Surrogate-model predictions for possibly hypothetical materials.

With ML-r²SCAN+rVV10 with HSE06 band edges, we obtain for P63/mmc MoS2(0001) with a Cmcm CaPtO3(010) overlayer a valence band offset of CaPtO3 with respect to MoS2 of 0.05 eV.
With ML-r²SCAN, we obtain for a neutral Pd vacancy in MgTiPd2Sb2 [I-42d] (Pd-rich) a defect formation energy of 1.74 eV.
Calculations on 1L-phosphorene in contact with In(001) with ML-r²SCAN+rVV10 yield a work of adhesion W_adh for rigid separation of 0.47 J m-2.
With ML-HSE06 + SOC, we obtain for In0.875Ga0.125As/Al0.5Ga0.5As0.5Sb0.5 on InP(001) (remark: this method failed a lab check) a conduction band offset of Al0.5Ga0.5As0.5Sb0.5 with respect to In0.875Ga0.125As of 1.13 eV.
With ML-r²SCAN+rVV10, we obtain for amorphous Ge10Bi5As74Te11 (remark: a learned potential made the glass) a per-atom formation energy of 0.09 eV per atom.
With ML-r²SCAN+rVV10, we obtain for the (01-18) surface of Ca4Te3 [R-3m] a workfunction of 2.73 eV.
With ML-r²SCAN, we obtain for gallium in cobalt at 400 K a grain-boundary segregation free energy ΔG_seg of -0.21 eV.
Calculations on the Pt3Te4–ZnTe(110) interface with ML-r²SCAN yield an interface energy E_int of 0.66 J m-2.
Calculations on O9 Rb4 Re2 [C2/c] with ML-r²SCANh yield a ΔH_f of -1.95 eV per atom.
Calculations on amorphous Ga51Ti49 oxide with ML-r²SCAN (remark: a learned potential made the glass) yield a ΔE_form of -2.60 eV per atom.
With ML-HSE, we obtain for Al2 S1 Si1 [I-42d] an estimated E_g of 1.80 eV.
Calculations on SiBaBLaON glass (30.8 at.% Si, 2.6 at.% Ba, 1.9 at.% B, 1.9 at.% La, 49 at.% O and 13.8 at.% N) with ML-r²SCAN+rVV10 (remark: a learned potential made the glass) yield a per-atom formation energy of -2.54 eV per atom.
With ML-HSE06+D3, we obtain for Na1 O2 Sc1 [I41/amd] an estimated E_g of 5.76 eV.
With ML-r²SCAN+rVV10, we obtain for Br1 Cl2 Li1 Pb1 [Cmcm] an electron effective mass m* of 0.64 m₀.
Calculations on the calcium vacancy (V(Ca)) in Ca1 In1 Se4 Yb1 [Pnma] with ML-HSE (remark: further charges may be stable) yield a (0/-) level relative to the valence band maximum of 0.49 eV.
With ML-r²SCAN+rVV10 with HSE06 band edges, we obtain for Mg on Na's site in NaGa2AsSe2 [I-4m2] (in the growth that favours it most) (remark: further charges may be stable) a defect formation energy E^f for a mid-gap Fermi level of 0.01 eV.
With ML-r²SCAN, we obtain for Mg1 Sc2 Zn1 [Fm-3m] a ΔH_f of -0.19 eV per atom.
With ML-r²SCAN, we obtain for the (01-15) face of B1 Ni3 [R-3m] a workfunction of 4.95 eV.
With ML-r²SCAN+rVV10, we obtain for the (010) surface of RaCd2As6O18 [Imm2] an IP of 7.93 eV.
Calculations on Al1 Ba1 Tc1 Zr1 [F-43m] with ML-HSE yield an estimated E_g of 0.00 eV.
With ML-r²SCAN, we obtain for the (001) face of Cu1 Mn1 O8 W2 [P-1] (from the bulk band edges) an IP of 6.00 eV.
With ML-r²SCAN, we obtain for an Ir3Mo/ZrO2 gate stack, interfacial oxygen 4.5 nm⁻² (remark: a learned potential made the glass) a work of adhesion W_ad for rigid separation of 2.87 J m-2.
With ML-r²SCAN+U+rVV10, we obtain for the (100) face of zinc molybdate [I41md] an IP of 7.67 eV.
With ML-r²SCAN+rVV10, we obtain for Ag1 Al1 Cr4 S8 [F-43m] an estimated E_g of 1.41 eV.
With ML-r²SCAN+rVV10, we obtain for the (0001) face of hexagonal perovskite Ba5Ta4O15 an IP of 5.12 eV.
Calculations on Se-As-Ge glass (21 at.% As and 10 at.% Ge, balance Se) with an ML model of a learned potential yield a ρ of 4.10 g/cc.
Calculations on Ga-Al-O glass (cation ratio Ga:Al = 56:44) with ML-r²SCAN+rVV10 (remark: a learned potential made the glass) yield an elastic modulus (E) of 133 GPa.
With ML-r²SCAN+rVV10, we obtain for Si9H3Co2FO6 [C2/c] a G-modulus of 17.9 GPa.
With ML-r²SCAN, we obtain for Ge1 Mg6 Si5 [P2/m] a ΔH_f of -0.01 eV per atom.
With ML-r²SCAN, we obtain for the (11-1) face of Al2 O1 Pd1 [P-1] a surface energy γ of 1.07 J m-2.
Calculations on Bi1 O6 Sb1 Ti1 [P42nm] with ML-r²SCAN (remark: without LO-TO splitting) yield an ω_max(Γ) of 755 cm-1.
With ML-r²SCAN, we obtain for Al2 C2 Hf3 Nb1 [P3m1] a compression modulus of 155 GPa.